Every entry in this file is a machine-learned estimate of what the listed functional would return, not a calculated or measured result. Some random noise has been added.

Next is a complex of interstitial Ti and Re at a substitutional site in silicon-I, where surrogate DFT-HSE06 puts the complex binding energy (positive = bound) for neutral pair from neutral constituents at 2.3 eV.
With exchange and correlation described by surrogate DFT-HSE06, the cluster binding energy (isolated neutral vacancy and dopants minus the neutral cluster) for a monovacancy with one Be and three In substituted in its first shell in diamond cubic Si is 6.7 eV.
If you need the binding energy (positive if they attract) (between neutral defects) for a complex of the Co interstitial and the Nb interstitial in zinc blende SiGe (ordered alloy), surrogate DFT-HSE06 gives about 1.2 eV.
The surrogate DFT-HSE06 value of the binding energy for neutral defects (energy cost of separating the pair) for the Nb-Zn pair (Nb(Si)–Zn(i)) in zinc-blende Si0.5Ge0.5 (F-43m, an ordered alloy) is 3.38 eV.
With the surrogate DFT-HSE06 functional, the attachment energy (one extra neutral interstitial joining a neutral cluster, positive if bound) for one Pd atom in an interstitial position held at a vacancy whose nearest neighbours include two Te in diamond cubic elemental silicon works out to 2.7 eV.
Note that the surrogate DFT-HSE06 E_bind for neutral defects (positive means attraction) for a selenium substitutional adjacent to a chlorine interstitial (Se_{Si}–Clᵢ) in diamond cubic silicon is about 1.73 eV.
Applied to Co on Si's site next to W on Si's site in diamond cubic Si (Fd-3m), surrogate DFT-HSE06 gives the E_bind for neutral pair from neutral constituents (positive means attraction) as 1.3 eV.
The sequential binding energy (energy with which the preformed neutral cluster holds one further neutral interstitial) that surrogate DFT-HSE06 assigns to interstitial Al held at the vacancy-centred Sb3V cluster in Si is 3.8 eV.
In surrogate DFT-HSE06, the trap binding energy (last interstitial only, all species neutral, positive if trapped) associated with interstitial Ta bound to the vacancy-dopant cluster GaV in Ge is 2.76 eV.
We consider the vacancy-dopant cluster ZnMg3V in diamond cubic Si (Fd-3m), for which the surrogate DFT-HSE06 total complex binding energy (summed formation energies of the neutral constituents minus that of the neutral cluster) is about 6.14 eV.
Estimated association energy (neutral defects, positive = bound) for a Cr–Ru defect pair (CrSi–RuGe) in zinc-blende Si0.5Ge0.5 (modeled as an ordered alloy) (surrogate DFT-HSE06): 1.42 eV.
Surrogate DFT-HSE06 predicts the interstitial detachment energy (cost of moving the added interstitial far from the cluster, all species neutral) for an extra F atom between lattice sites attached to a cluster of one Al substituted next to a vacancy in diamond-cubic germanium to be 2.2 eV.
Applied to Au on Si's site next to Hf on Si's site in zinc-blende SiGe (F-43m, an ordered alloy), surrogate DFT-HSE06 gives the binding energy (positive if they attract) (between neutral defects) as about 1.0 eV.
At the surrogate DFT-HSE06 level, the vacancy-dopant cluster binding energy (amount by which the neutral cluster lies below all its isolated neutral parts) for the vacancy-dopant cluster Ge2CV in silicon-I is 1.65 eV.
The surrogate DFT-HSE06 data give the attachment energy (one extra neutral interstitial joining a neutral cluster, positive if bound) for a vacant site bordered by two In in substitutional positions in diamond cubic Si (Fd-3m) after capturing an extra B atom between lattice sites as 4.4 eV.
